## O$_6$PdTh$_2$ (P2$_1$)
ML-r2SCAN results
energy of formation: -2.87 eV/atom

## Co$_6$Si$_6$Ti (P6/mmm), (0001) surface plane
ML-r2SCAN results
surface energy: 2.19 J/m2